Surrogate-model predictions

cubic PrB6(111)/CaF2-type NiSi2(111) interface by ML-r²SCAN+rVV10 → work of interfacial separation 1.6 J m-2
P21/c MoO2(010) on P63/mmc AuSn(0001) by ML-r²SCAN+rVV10 → work of interfacial separation 0.8 J m-2